| Crystal | Method | Remark | Work of separation [J m-2] |
|---|---|---|---|
| NiB (010) on top of PdCoO2 (01-12) | ML-r2SCAN+rVV10 | this method failed a lab check | 1.99 |
| P63/mmc Zr(0001) on P21/c LaTaO4(001) | ML-r2SCAN+rVV10 | this method failed a lab check | 2.08 |
| PbS (111) on top of Ga2AsP (100) [zincblende (110)] | ML-r2SCAN+rVV10 | this method failed a lab check | 0.40 |
| Ag2O (110) on top of YScO3 (001) | ML-r2SCAN+rVV10 | this method failed a lab check | 1.50 |
| Ir (110) on top of Cr (100), coincidence cell 2 | ML-r2SCAN+rVV10 | this method failed a lab check | 5.17 |
| Sr2Ge (100) on top of Cu2ZnSnS4 (001) | ML-r2SCAN+rVV10 | this method failed a lab check | 2.18 |
| LaP (100) on top of TiC (100) | ML-r2SCAN+rVV10 | this method failed a lab check | 1.15 |
| Pnma GeSe(001) on Fm-3m Mg2Sn(111) | ML-r2SCAN+rVV10 | this method failed a lab check | 0.61 |
| AgInS2 (110) on top of PtAl (110) | ML-r2SCAN+rVV10 | this method failed a lab check | 1.69 |
| Pm-3m HoHg(110) on Pmn21 TaIrTe4(001) | ML-r2SCAN+rVV10 | this method failed a lab check | 1.13 |
| Fm-3m LaH2(111) on R-3 SbI3(0001) | ML-r2SCAN+rVV10 | this method failed a lab check | 0.91 |
| SiC (110) [F-43m] on top of ZnCN2 (110) | ML-r2SCAN+rVV10 | this method failed a lab check | 1.38 |